A fitted model's guesses for materials that may not exist.

ML-DFT-r2SCAN run on Y3AgAl3 in C2/m finished: K0 = 70 GPa
ML-r2SCAN+rVV10 run on In2Si3Bi2Se18 in R-3c, No. 167 finished: K0 = 22.6 GPa
ML-DFT-r2SCAN run on Zn7CuRh4W in P2/c, No. 13 finished: K0 = 175 GPa
ML-DFT-r2SCAN run on Rh2WSn in Pmmn, No. 59 finished: K0 = 233 GPa